Within ML-r2SCAN+rVV10, the (010) surface of Pd(PO4)(OH) [P-1] is found to have a surface energy per unit area of 0.76 J m-2.
Within ML-DFT-r2SCAN, CrVC2 [R-3m] is found to have an ωp of 2.90 eV.
TiNb4AlSiAg [Fm-3m] was studied in ML-DFT-r2SCAN, where its predicted Eg equals 0.00 eV.
Within ML-DFT-r2SCAN, the neutral v_O defect in RhNi2Ag3O6 [C2/m] (O-rich regime) is found to have an E_f of 2.39 eV.